formula  symmetry  functional  result
Ba3InBiO6  R-3c  ML-r2SCAN  maximum polar LO phonon wavenumber 516 1/cm
Ge2InSn2  No. 139  ML-r2SCAN+rVV10  Fermi-level density of states 0.36 per eV per atom